crystal & space group & method & RPBE-calculated oxygen adsorption energy ΔE_O* [eV] \\
\hline
Ti3Co8ZnSi4(111) surface & Pm-3m & ML-RPBE & -1.6 \\